Machine-learning estimates (not simulated directly)

LuSrFe2O6 (P1) | ML-r²SCAN+U shifted to the HSE06 gap | birefringence at 589 nm 0.81
YTl3N4O8F16 (C2) | ML-r²SCAN+rVV10 shifted to the HSE06 gap | birefringence at 589 nm 0.085
Te6H10I2N2O (P-1) | ML-r²SCAN+rVV10 shifted to the HSE06 gap | birefringence at 589 nm 1.50
Fe2TaO4 (P1) | ML-r²SCAN+U shifted to the HSE06 gap | birefringence at 589 nm 0.25
RbCuZnTe2 (I-4m2) | ML-r²SCAN+rVV10 shifted to the HSE06 gap | birefringence at 589 nm 0.177
NaAgCeCl6 (P-31c) | ML-r²SCAN+rVV10 shifted to the HSE06 gap | birefringence at 589 nm 0.150
Mn5Co2O13 (Cmce) | ML-r²SCAN+U shifted to the HSE06 gap | birefringence at 589 nm 0.28
TlSb4F13 (I-4) | ML-r²SCAN shifted to the HSE06 gap | birefringence at 589 nm 0.026
InCuAu2S2 (C2/m) | ML-r²SCAN+rVV10 shifted to the HSE06 gap | birefringence at 589 nm 0.76
Ca2SbSiO6 (P1) | ML-r²SCAN+U shifted to the HSE06 gap | birefringence at 589 nm 0.113
YMgP4RuO14 (Pma2) | ML-r²SCAN+U shifted to the HSE06 gap | birefringence at 589 nm 0.053
WO(SO3) (P21/c) | ML-r²SCAN+U shifted to the HSE06 gap | birefringence at 589 nm 0.65
Tm(OH)2Br (Pnma) | ML-r²SCAN shifted to the HSE06 gap | birefringence at 589 nm 0.072
AgInI4 (P21/c) | ML-r²SCAN+rVV10 shifted to the HSE06 gap | birefringence at 589 nm 0.056
Tl2CdBr3 (C2/c) | ML-r²SCAN+rVV10 shifted to the HSE06 gap | birefringence at 589 nm 0.089
CsHo3Te5 (Pnma) | ML-r²SCAN+rVV10 shifted to the HSE06 gap | birefringence at 589 nm 0.26
Na2Ca3Si3O10 (C2/c) | ML-r²SCAN shifted to the HSE06 gap | birefringence at 589 nm 0.0115
CaI2 (P3m1) | ML-r²SCAN shifted to the HSE06 gap+SOC | birefringence at 589 nm 0.0212
Fr3LiMo2O8 (P-3m1) | ML-r²SCAN shifted to the HSE06 gap | birefringence at 589 nm 0.029
InSrF5 (P21/c) | ML-r²SCAN shifted to the HSE06 gap | birefringence at 589 nm 0.0119
Fr2PdBi2 (Cmcm) | ML-r²SCAN shifted to the HSE06 gap+SOC | birefringence at 589 nm 0.54
MgMn3Sn2(PO4)6 (P1) | ML-r²SCAN+U shifted to the HSE06 gap | birefringence at 589 nm 0.31
Cd14H30N8O4Pt (P-1) | ML-r²SCAN+rVV10 shifted to the HSE06 gap | birefringence at 589 nm 0.137
K3Ti8O17 (Cm) | ML-r²SCAN+U shifted to the HSE06 gap | birefringence at 589 nm 0.61
YScTe3 (R3m) | ML-r²SCAN+rVV10 shifted to the HSE06 gap | birefringence at 589 nm 0.30
C10H7IS2O2 (P-1) | ML-r²SCAN+rVV10 shifted to the HSE06 gap | birefringence at 589 nm 0.60
C12H16I2CuGe4O2 (P-1) | ML-r²SCAN+rVV10 shifted to the HSE06 gap | birefringence at 589 nm 0.25
Mg2O(OH)2 (C2/m) | ML-r²SCAN shifted to the HSE06 gap | birefringence at 589 nm 0.028
(N2H6)(Si2O2N8) (P-1) | ML-r²SCAN+rVV10 shifted to the HSE06 gap | birefringence at 589 nm 0.29
ZnP4 (P41212) | ML-r²SCAN shifted to the HSE06 gap | birefringence at 589 nm 0.155
Am2Zn2Fe7P4O26 (Cc) | ML-r²SCAN+U shifted to the HSE06 gap | birefringence at 589 nm 0.084
MgSnBr4 (C2) | ML-r²SCAN+U+rVV10 shifted to the HSE06 gap | birefringence at 589 nm 0.125